Calculated results with some random noise added

monoclinic HfO2 (space group P21/c), La on Hf's site next to Sr on Hf's site | approximate HSE06 (remark: the host may rearrange around La_Hf–Sr_Hf(0); the host may rearrange around Sr_Hf(0)) | binding energy Eb (positive means attraction) for La(Hf)[0] + Sr(Hf)[0] -> (La(Hf)-Sr(Hf))[0] 1.25 eV
tetragonal SrTiO3 (space group I4/mcm), La on Sr's site next to Mg on Ti's site | approximate HSE06 (remark: sensitive to the host's soft mode; the perfect host can distort, which the reference lacks; the host may rearrange around La_Sr–Mg_Ti(+1)) | trap level Et − Ev (+/-) 0.53 eV
α-Al2O3 (space group R-3c), Hf on Al's site next to Hf on Al's site | approximate HSE06 (remark: some electrons of Hf_Al–Hf_Al(-3) may be the host's own) | trap level Et − Ev (2-/3-) 8.21 eV
cubic gallium monoarsenide (space group #216), Hf(i) diffusion, zinc-blende, +2 charge state, unpaired electrons: 2 | approximate r2SCAN (remark: The search reached its limit of time before it had tried every likely hop, so a lower path is likelier than usual; If the spin changes on the way, to 0 unpaired electrons, the barrier in r2SCAN could be as low as 0.98 eV; If the spin changes on the way, to 0 unpaired electrons, the barrier in HSE06 could be as low as 1.01 eV) | energy barrier for three-dimensional migration 1.72 eV
hexagonal carborundum (space group #186), migration of the O(Si)–V(Si) pair, 4H, neutral, unpaired electrons: 2 | approximate r2SCAN (remark: In r2SCAN the search met a form with two or more host atoms on other elements' sites, 5.6 eV under the path's top; The r2SCAN search in 96 sites also met a path whose top is at only about 6.6 eV; If the spin changes on the way, to 0 unpaired electrons, the barrier in r2SCAN could be as low as 5.44 eV; If the spin changes on the way, to 0 unpaired electrons, the barrier in HSE06 could be as low as 5.82 eV, or lower if opposite spins part; In r2SCAN, in the smaller cell, this record's own spin lies at only 6.23 eV at the highest saddle of the path with 0 unpaired electrons) | E_mig within the (0 0 1) plane 8.32 eV
w-aluminium nitride, Y substituting for Al next to Zn substituting for Al | approximate HSE06 | trap level Et − Ev (0/-) 0.99 eV
monoclinic ordered Hf0.5Zr0.5O2 (space group #7), La substituting for Hf next to W substituting for Hf, ordered arrangement of the alloy atoms | approximate HSE06 | trap level Et − Ev (0/-) 3.77 eV
ZrSiO4 (space group I41/amd), P on Si's site next to a vacancy of Si | approximate HSE06 (remark: P_Si–v_Si(+1) can rearrange into a lower defect; the host may rearrange around P_Si–v_Si(+1); P_Si–v_Si can rearrange into a lower defect; v_Si(0) can rearrange into a lower defect; the host may rearrange around v_Si(0); v_Si can rearrange into a lower defect) | binding energy Eb (positive means attraction) for P(Si)[+] + V(Si)[0] -> (P(Si)-V(Si))[+] -0.48 eV
cubic metallic silver (space group #225), migration of the Co(Ag)–V(Ag) pair, fcc | approximate r2SCAN | energy barrier for three-dimensional migration 0.66 eV
α-quartz silicon(IV) oxide (space group #154), B substituting for Si | approximate HSE06 | trap depth Ec − Et (+/0) 7.74 eV
diamond cubic elemental silicon, Ge on a lattice site next to the Cl interstitial | approximate HSE06 | binding energy Eb (positive means attraction) for neutral defects -0.12 eV
InGaZnO4 (space group P2/m), Al on Zn's site next to N on O's site, an ordered alloy | approximate HSE06 | binding energy Eb (positive means attraction) for EF at the CBM 0.91 eV
monoclinic ZrO2 (space group P21/c), interstitial H | approximate HSE06 | trap level Et − Ev (+/-) 4.06 eV
HfSiO4 (space group I41/amd), B on Si's site next to B on Si's site | approximate HSE06 (remark: the host may rearrange around B_Si–B_Si(+1); a lower state of B_Si–B_Si(+1) may be missing) | trap level Et − Ev (+/2-) 2.42 eV
Ga2O3 (space group C2/m), C migration by the vacancy mechanism, β-phase, on O's site, paired with a vacancy of O, charge 0 | approximate r2SCAN | Em along [0 1 0] 2.51 eV
hexagonal zinc monoxide (space group #186), Zr(i) diffusion, wurtzite, +4 charge state | approximate r2SCAN (remark: In r2SCAN another form that isn't compact lies up to 0.4 eV below the one that the barrier counts from) | E_mig within the (0 0 1) plane 1.33 eV
wurtzite GaN (space group P63mc), Al on Ga's site next to Cd on Ga's site | approximate HSE06 | binding energy Eb (positive means attraction) for EF at the VBM 0.09 eV
α-quartz GeO2 (space group P3121), vacancy of Ge next to interstitial H | approximate HSE06 (remark: v_Ge–H_i(-3) may not be converged; v_Ge–H_i can rearrange into a lower defect; v_Ge(-4) may not be converged; v_Ge can rearrange into a lower defect) | binding energy Eb (positive means attraction) for V(Ge)[4-] + H(i)[+] -> (V(Ge)-H(i))[3-] 4.11 eV
BAs (space group F-43m), Mn migration by the interstitial mechanism, zinc-blende, charge +1, unpaired electrons: 4 | approximate HSE06 | energy barrier for three-dimensional migration 1.52 eV
β-Si3N4 (space group P63/m), C on N's site next to Ti on Si's site | approximate HSE06 | binding energy Eb (positive means attraction) for C(N)[0] + Ti(Si)[0] -> (C(N)-Ti(Si))[0] -0.24 eV
2H-tungsten(IV) selenide, Cl substituting for Se next to O substituting for Se | approximate HSE06 | trap level Et − Ev (+/0) 1.15 eV
anatase titanium(IV) oxide (space group #141), Mg substituting for Ti next to the H interstitial | approximate HSE06 | binding energy Eb (positive means attraction) for neutral defects 2.25 eV
C (space group Fd-3m), Sb migration by the vacancy mechanism, diamond-cubic, on C's site, paired with a vacancy of C, charge -1 | approximate r2SCAN (remark: r2SCAN's barrier changed by -0.91 eV from the smaller supercell to the larger, so it may not be converged in the cell's size) | energy barrier for three-dimensional migration 10.29 eV
rhombohedral lanthanum aluminium oxide (space group #167), migration of the F(O)–V(O) pair, rhombohedral, +1 charge state | approximate r2SCAN (remark: At the highest saddle the closed shell isn't the lowest electronic state) | energy barrier for three-dimensional migration 2.98 eV